Surrogate-model predictions

the rhombohedral Ti5Al2C3(0001)/tetragonal Cu2CdSiTe4(103) interface was studied in ML-predicted r2SCAN+rVV10 (remark: this method failed a lab check: work of separation), where its work of separation equals 2.8 J/m2.
Within ML-predicted r2SCAN+rVV10, the Co2Si-type Ni2Ge(100)/monoclinic Bi2In4S9(001) interface (remark: this method failed a lab check: work of separation) is found to have a work of separation of 1.3 J/m2.
Within ML-predicted r2SCAN+rVV10, the α-CaF2(111)/scheelite-type SrZnF4(112) interface is found to have a work of separation of 1.2 J/m2.
Within ML-predicted r2SCAN+rVV10, the orthorhombic MoP2(111)/anti-ThCr2Si2-type Gd2BiO2(001) interface is found to have a work of separation of 2.6 J/m2.
Within ML-predicted r2SCAN+rVV10, the cubic ScSb(100)/cubic YB6(111) interface is found to have a work of separation of 1.1 J/m2.
the tetragonal CuAl2(110)/rhombohedral RbLaSe2(10-14) interface was studied in ML-predicted r2SCAN+rVV10 (remark: this method failed a lab check: work of separation), where its work of separation equals 0.8 J/m2.
the hexagonal K3As(0001)/cubic GaN(111)A interface was studied in ML-predicted r2SCAN+rVV10, where its work of separation equals 0.9 J/m2.
the Pu2C3-type Y2C3(100)/body-centered cubic V(100) interface was studied in ML-predicted r2SCAN+rVV10, where its work of separation equals 3.1 J/m2.
Within ML-predicted r2SCAN+rVV10, the orthorhombic BaPd(010)/orthorhombic Rb2ZnCl4(010) interface (remark: this method failed a lab check: work of separation) is found to have a work of separation of 0.2 J/m2.
Within ML-predicted r2SCAN+rVV10, P6/mmm TaB2(10-11) on P4/mbm Mo3B2(201) is found to have a work of separation of 4.4 J/m2.
the cubic LaZn(110)/fcc Cu(100) interface was studied in ML-predicted r2SCAN+rVV10, where its work of separation equals 2.6 J/m2.
the hexagonal MoN(10-11)/cubic Xe(111) interface was studied in ML-predicted r2SCAN+rVV10 (remark: this method failed a lab check: work of separation), where its work of separation equals 0.4 J/m2.
Within ML-predicted r2SCAN+rVV10, Ag(001) on BiOCl(001) (matlockite structure) (remark: this method failed a lab check: a work of adhesion's change between two substrates) is found to have a work of separation of 0.5 J/m2.
Fm-3m Au(111) on P21/c XeF3(10-1) was studied in ML-predicted r2SCAN+rVV10 (remark: this method failed a lab check: work of separation), where its work of separation equals 0.3 J/m2.
Within ML-predicted r2SCAN+rVV10, the 2H delafossite AgAlO2(10-10)/cubic CsCl(110) interface is found to have a work of separation of 0.5 J/m2.
R32 Ni3S2(21-31) on Pm-3m YbHg(111) was studied in ML-predicted r2SCAN+rVV10, where its work of separation equals 2.2 J/m2.
the palmierite-type Ba3V2O8(0001)/trigonal MgBr2(0001) interface was studied in ML-predicted r2SCAN+rVV10, where its work of separation equals 0.2 J/m2.
the full-Heusler Co2FeGa(100)/cubic CsCl(110) interface was studied in ML-predicted r2SCAN+rVV10 (remark: this method failed a lab check: work of separation), where its work of separation equals 0.4 J/m2.
the hexagonal WC(10-11)/hexagonal YB2(11-20) interface was studied in ML-predicted r2SCAN+rVV10, where its work of separation equals 4.4 J/m2.
Within ML-predicted r2SCAN+rVV10, the tetragonal Ni3P(100)/orthorhombic BaAg2(121) interface is found to have a work of separation of 2.1 J/m2.
Within ML-predicted r2SCAN+rVV10, Fm-3m HfO2(111) on Fm-3m Rb2Te(110) is found to have a work of separation of 0.5 J/m2.
Within ML-predicted r2SCAN+rVV10, the bcc Cr(110)/face-centered cubic Pd(111) interface is found to have a work of separation of 5.2 J/m2.
Within ML-predicted r2SCAN+rVV10, the rhombohedral Bi(01-12)/cubic SrTe(100) interface (remark: this method failed a lab check: work of separation) is found to have a work of separation of 0.4 J/m2.
Within ML-predicted r2SCAN+rVV10, the cubic LaS(100)/NaCl-type KI(110) interface (remark: this method failed a lab check: work of separation) is found to have a work of separation of 0.4 J/m2.
Within ML-predicted r2SCAN+rVV10, La(111) in contact with zabuyelite-structured Li2CO3(001) (remark: this method failed a lab check: a work of adhesion's change between two substrates) is found to have a work of separation of 0.5 J/m2.
the NaCl-type TbAs(100)/tetragonal BaTiO3(110) interface was studied in ML-predicted r2SCAN+rVV10 (remark: this method failed a lab check: work of separation), where its work of separation equals 1 J/m2.
Fm-3m Al(111) on P4/nmm ZrSiSe(001) was studied in ML-predicted r2SCAN+rVV10, where its work of separation equals 0.6 J/m2.
Within ML-predicted r2SCAN+rVV10, the CaF2-type NiSi2(110)/rhombohedral B6As(01-12) interface (remark: this method failed a lab check: work of separation) is found to have a work of separation of 2.4 J/m2.
Within ML-predicted r2SCAN+rVV10, the cubic FeCo(110)/trigonal La2O2Se(0001) interface (remark: this method failed a lab check: work of separation) is found to have a work of separation of 1.3 J/m2.
Within ML-predicted r2SCAN+rVV10, the face-centered cubic Au(110)/cubic ScNiSb(110) interface (remark: this method failed a lab check: work of separation) is found to have a work of separation of 2.6 J/m2.
Within ML-predicted r2SCAN+rVV10, Pm-3m TaIr3(100) on I4/mmm NbGa3(101) is found to have a work of separation of 4.4 J/m2.
the cubic V3Si(110)/3C-Ag(110) interface was studied in ML-predicted r2SCAN+rVV10, where its work of separation equals 3 J/m2.